Estimates, from a fitted model

Each compound, then its ML-estimated modulus of rigidity [gigapascals]
Li₀.₉₉Zn₀.₀₁ | 3.63
MnAlB2 | 137
Ba₄NiO₁₂Re₂ | 54
Pt₄Si₅ | 67
Ti₃Si₀.₅₃Ge₀.₄₇C₂ | 134
La₀.₄₈Y₀.₅₂ | 17.6
As₂Ba₂OSr₂ | 27.4
DyGa₂Ni | 55